These calculated values have been blurred a little, so none is exact

## cassiterite (tin dioxide), fluorine-for-oxygen substitution next to a fluorine-for-oxygen substitution (F_O–F_O)
approximate HSE results
E_bind for p-type limit, EF = Ev (positive if bound): -0.47 eV